Input parameters for FeBi$_{2}$O$_{4}$: ML-estimated bulk modulus B = 51 gigapascals
We take the ML-estimated bulk modulus B of TlAsO$_{4}$ to be 82 GPa.
The standard ML-estimated compression modulus of La2YbNbO7 (Fd-3m) is 133 gigapascals.
Product: ScCoO$_{3}$
ML-estimated bulk modulus: 230 GPa
BaZrSe$_{3}$ datasheet
ML-estimated bulk modulus K (typ.): 59 GPa